Machine-learning estimates, not calculations

Q: What does ML-predicted r2SCAN give for nitrogen interstitial migration in 3C-silicon carbide (q = -1)?
A: The migration barrier is 2.34 eV.

Q: What does ML-estimated HSE06 give for Be migration by the interstitial mechanism in ZnSe (F-43m) (zinc-blende, charge 0)?
A: The migration barrier is 0.83 eV.

Task: estimate the surrogate r2SCAN result for molybdenum interstitial migration in tetragonal zirconium dioxide (q = +2).
Answer: migration barrier 2.01 eV

Task: estimate the ML-r2SCAN result for copper interstitial migration in θ-aluminum oxide (q = 0).
Answer: migration barrier 0.13 eV

Q: What does surrogate HSE06 give for vacancy-mediated arsenic diffusion on the carbon sublattice in diamond-cubic carbon (q = +1)?
A: The migration barrier is 9.53 eV.

Q: What does estimated r2SCAN give for vacancy-mediated oxygen diffusion on the nitrogen sublattice in gallium(III) nitride (GaN) (q = 0)?
A: The migration barrier is 4.22 eV.

Task: estimate the surrogate HSE06 result for tin interstitial migration in rhombohedral yttrium oxyfluoride (q = +4).
Answer: migration barrier 2.22 eV

Q: What does estimated r2SCAN give for B migration by the interstitial mechanism in Ga2O3 (C2/m) (β-phase, charge +1)?
A: The migration barrier is 1.4 eV.

Q: What does ML-r2SCAN give for tantalum interstitial migration in ordered ferroelectric HZO (q = +2)?
A: The migration barrier is 2.41 eV.

Task: estimate the ML-HSE06 result for Ca migration by the interstitial mechanism in GeO2 (P42/mnm) (rutile, charge +2).
Answer: migration barrier 0.39 eV

Q: What does ML-estimated r2SCAN give for ruthenium interstitial migration in zinc-blende boron arsenide (q = 0)?
A: The migration barrier is 1.9 eV.

Task: estimate the surrogate r2SCAN result for vacancy-mediated barium diffusion on the gallium sublattice in gallium antimonide (GaSb) (q = -2).
Answer: migration barrier 2.08 eV

Task: estimate the ML-predicted r2SCAN result for lanthanum interstitial migration in bulk 2H-tungsten disulphide (q = +3).
Answer: migration barrier 1.46 eV

Task: estimate the ML-r2SCAN result for sulfur interstitial migration in wurtzite beryllia (q = 0).
Answer: migration barrier 1.47 eV

Q: What does estimated r2SCAN give for gallium interstitial migration in bixbyite indium(III) oxide (q = +3)?
A: The migration barrier is 0.95 eV.

Q: What does ML-estimated HSE06 give for sulfur interstitial migration in rhombohedral LAO (q = +2)?
A: The migration barrier is 1.77 eV.